Rough figures, taken from calculations and perturbed at random

At the approximate HSE06 level, the Mg_Al-V_O pair in θ-Al2O3 (space group C2/m) shows a charge-neutral pair binding energy of 3.28 eV.
At the approximate HSE06 level, the Al_Hf-Si_Hf complex in polar orthorhombic HfO2 (remark: the host may rearrange around Al_Hf–Si_Hf(+2); the host may rearrange around Al_Hf(+1)) shows a binding energy (positive if they attract) (Fermi level at the host's own trapped hole's level) of 0.75 eV.
According to approximate HSE06, the As-on-Si substitution immediately neighbouring a vacancy on the O sublattice in alpha-quartz SiO2 (remark: the host may rearrange around As_Si–v_O(+1)) has a pair binding energy at total charge +1 of 2.43 eV.
At the approximate HSE06 level, the Ca-on-Ga substitution adjacent to the F-on-N substitution in wurtzite GaN (space group P63mc) shows an association energy for Ca_Ga(-1) + F_N(0) → Ca_Ga–F_N(-1) of 0.86 eV.